Predictions of a model fitted to DFT for materials that may not exist

EuCrNdSnO₆ (space group F-43m); ML-r2SCAN+U (remark: 4f levels left out); estimated bandgap 0.0 eV
MgGa2H2F6 (space group C2/m); ML-r2SCAN+rVV10; estimated bandgap 5.7 eV
MgCd₃Cu₅AsPd₆ (space group R3); ML-r2SCAN meta-GGA; estimated bandgap 0.0 eV
manganese aluminum cobalt oxide (MnAlCo₃O₇) (space group P3m1); ML-r2SCAN meta-GGA; estimated bandgap 0.5 eV
rubidium lithium iron phosphide (Rb₂LiFeP₂) (space group Ibam); ML-r2SCAN+rVV10; estimated bandgap 0.8 eV
Ca2Ni2Au (space group Immm); ML-r2SCAN meta-GGA; estimated bandgap 0.0 eV
Bi5Te4 (space group R-3m); ML-r2SCAN+rVV10; estimated bandgap 0.0 eV
Rb₈Cu₁₆AuSb₇Se₃₂ (space group P1); ML-r2SCAN+rVV10; estimated bandgap 0.3 eV
Na3Th6ScSiS10 (space group P1); ML-r2SCAN meta-GGA; estimated bandgap 0.0 eV
cesium strontium iodide (CsSrI₃) (space group P2₁2₁2₁); ML-r2SCAN meta-GGA; estimated bandgap 4.5 eV
La4NiTe4 (space group P-43m); ML-r2SCAN meta-GGA; estimated bandgap 0.0 eV
rubidium strontium tantalum oxide (RbSr₂Ta₄O₁₂) (space group I4/mmm); ML-r2SCAN meta-GGA; estimated bandgap 0.0 eV